Output of a DFT surrogate

## NaHfO(PO4) [C2/c, No. 15], gadolinium-for-sodium substitution
ML-HSE06 hybrid DFT results
remark: further charges may be stable; 4f levels left out
transition level above valence band (0/-1): 6.2 eV

## BaPdTe [I41md], interstitial H
ML-r2SCAN+rVV10 with HSE06 band edges results
remark: further charges may be stable
transition level above valence band (0/-1): 0.3 eV

## Li3P7 [P212121, No. 19], germanium-for-phosphorus substitution
ML-DD-RSH-CAM results
remark: further charges may be stable
transition level above valence band (0/-1): 0.6 eV

## BaTeS3 [Pnma], N on S's site
ML-HSE06 hybrid DFT results
remark: further charges may be stable
transition level above valence band (0/-1): 1.1 eV

## ZrGeTe4 [Cmc21, No. 36], phosphorus-for-tellurium substitution
ML-HSE06 hybrid DFT results
remark: further charges may be stable
transition level above valence band (0/-1): 0.0 eV

## Zn4SeTe3 [P-43m], Te vacancy
ML-DD-RSH-CAM results
remark: further charges may be stable
transition level above valence band (0/-1): 1.9 eV

## ThNF [P4/nmm], Te on F's site
ML-HSE06 hybrid DFT results
remark: further charges may be stable
transition level above valence band (0/-1): 0.9 eV

## KTh2V3O12 [C2/c, No. 15], potassium monovacancy
ML-DD-RSH-CAM results
remark: further charges may be stable
transition level above valence band (0/-1): 1.8 eV

## Ca2P2S6 [P21/c], Cl on S's site
ML-r2SCAN with HSE06 band edges results
remark: further charges may be stable
transition level above valence band (0/-1): 2.2 eV

## BaSi(BO3)2 [R-3c, No. 167], oxygen monovacancy
ML-DD-RSH-CAM results
remark: further charges may be stable
transition level above valence band (0/-1): 7.6 eV

## Li2O [Pnma], C on O's site
ML-HSE06 hybrid DFT results
remark: further charges may be stable
transition level above valence band (0/-1): 3.8 eV

## LaOF [R-3m], F vacancy
ML-DD-RSH-CAM results
remark: further charges may be stable
transition level above valence band (0/-1): 6.5 eV

## double perovskite Ba2CaTeO6, carbon-for-oxygen substitution
ML-HSE06 hybrid DFT results
remark: further charges may be stable
transition level above valence band (0/-1): 3.6 eV

## ZnGeP2 [I-42d, No. 122], interstitial phosphorus
ML-HSE06 hybrid DFT results
remark: further charges may be stable
transition level above valence band (0/-1): 1.2 eV

## AgPbAuO2 [C2/c, No. 15], nickel-for-lead substitution
ML-r2SCAN with HSE06 band edges results
remark: further charges may be stable
transition level above valence band (0/-1): 1.3 eV

## Sr3BN3 [P4/mmm, No. 123], strontium monovacancy
ML-HSE06 hybrid DFT results
remark: further charges may be stable
transition level above valence band (0/-1): 0.1 eV